{"compound": "GaN–Zn₀.₆₂₅Mg₀.₃₇₅O heterointerface on a (101̄0) ZnO substrate", "method": "ML-HSE06 + spin-orbit coupling", "remark": "this method failed a lab check", "hole barrier from the first layer into the second [eV]": 0.34}